Machine-learning estimates, not calculations

| formula | symmetry | system | method | remark | result |
|---|---|---|---|---|---|
| α-Al$_{2}$O$_{3}$ | - | N$_{\mathrm{O}}$-Li$_{\mathrm{Al}}$ | ML-estimated HSE06 | - | pairing energy for Li$_{\mathrm{Al}}^{2-}$ + N$_{\mathrm{O}}^{-}$ → (Li$_{\mathrm{Al}}$-N$_{\mathrm{O}}$)$^{3-}$ (energy released on pairing) -1.43 eV |
| monoclinic HfO2 | P21/c | Ag on Hf's site next to Zr on Hf's site | ML-predicted HSE06 | - | pairing energy for neutral pair from neutral constituents (energy released on pairing) 0.04 eV |
| monoclinic ZrO$_{2}$ | P2$_{1}$/c | Co$_{\mathrm{i}}$-Mg$_{\mathrm{Zr}}$ | ML-predicted HSE06 | - | pairing energy for Mg$_{\mathrm{Zr}}^{0}$ + Co$_{\mathrm{i}}^{3+}$ → (Mg$_{\mathrm{Zr}}$-Co$_{\mathrm{i}}$)$^{3+}$ (energy released on pairing) 0.91 eV |
| 3C-SiC | - | V$_{\mathrm{Si}}$-F$_{\mathrm{Si}}$ | ML-estimated HSE06 | shallow levels aren't counted | (0/-) defect level below the bottom of the conduction band 0.4 eV |
| diamond cubic Si | Fd-3m | interstitial C next to interstitial Li | surrogate HSE06 | - | pairing energy for p-type limit, E$_{F}$ = E$_{v}$ (energy released on pairing) 0.38 eV |
| GaN | - | N$_{\mathrm{i}}$-Nb$_{\mathrm{Ga}}$ | ML-HSE06 | - | pairing energy for Nb$_{\mathrm{Ga}}^{2+}$ + N$_{\mathrm{i}}^{+}$ → (Nb$_{\mathrm{Ga}}$-N$_{\mathrm{i}}$)$^{3+}$ (energy released on pairing) -0.95 eV |
| beta-Si3N4 | P63/m | La on Si's site next to interstitial Li | ML-predicted HSE06 | - | pairing energy for neutral pair from neutral constituents (energy released on pairing) 5.02 eV |
| wurtzite AlN | P63mc | Cd on Al's site next to S on N's site | surrogate HSE06 | - | pairing energy for Cd$_{\mathrm{Al}}^{-}$ + S$_{\mathrm{N}}^{+}$ → (Cd$_{\mathrm{Al}}$-S$_{\mathrm{N}}$)$^{0}$ (energy released on pairing) 0.77 eV |
| GaAs | - | Fe$_{\mathrm{i}}$-V$_{\mathrm{As}}$ | ML-estimated HSE06 | shallow levels aren't counted | (2+/+) defect level above the top of the valence band 0.14 eV |
| zircon-type ZrSiO$_{4}$ | - | Cr$_{\mathrm{i}}$-Zr$_{\mathrm{O}}$ | ML-predicted HSE06 | - | pairing energy for neutral pair from neutral constituents (energy released on pairing) 2.05 eV |
| beta-Ga$_{2}$O$_{3}$ | - | O$_{\mathrm{i}}$-S$_{\mathrm{O}}$ | estimated HSE06 | - | pairing energy for S$_{\mathrm{O}}^{0}$ + O$_{\mathrm{i}}^{2-}$ → (S$_{\mathrm{O}}$-O$_{\mathrm{i}}$)$^{2-}$ (energy released on pairing) 0.48 eV |
| BAs | F-43m | vanadium migration by the interstitial mechanism, zinc-blende, charge +3 | ML-r²SCAN | - | migration barrier 2.4 eV |
| low quartz (SiO$_{2}$) | - | Se$_{\mathrm{O}}$-N$_{\mathrm{O}}$ | surrogate HSE06 | - | pairing energy for N$_{\mathrm{O}}^{0}$ + Se$_{\mathrm{O}}^{0}$ → (N$_{\mathrm{O}}$-Se$_{\mathrm{O}}$)$^{0}$ (energy released on pairing) 0.36 eV |
| sinoite (Si$_{2}$N$_{2}$O) | - | Cl$_{\mathrm{i}}$-Ca$_{\mathrm{Si}}$ | surrogate HSE06 | shallow levels aren't counted | (0/-) defect level above the top of the valence band 1.56 eV |
| rutile SnO$_{2}$ | - | Cl$_{\mathrm{i}}$-La$_{\mathrm{Sn}}$ | ML-HSE06 | - | pairing energy for La$_{\mathrm{Sn}}^{-}$ + Cl$_{\mathrm{i}}^{+}$ → (La$_{\mathrm{Sn}}$-Cl$_{\mathrm{i}}$)$^{0}$ (energy released on pairing) 0.91 eV |
| ZnO | - | Cu$_{\mathrm{Zn}}$-Ca$_{\mathrm{Zn}}$ | ML-predicted HSE06 | - | pairing energy for p-type limit, E$_{F}$ = E$_{v}$ (energy released on pairing) 0.08 eV |
| CdTe | - | Na$_{\mathrm{Cd}}$-Ag$_{\mathrm{Cd}}$ | ML-estimated HSE06 | shallow levels aren't counted | (-/2-) defect level above the top of the valence band 0.51 eV |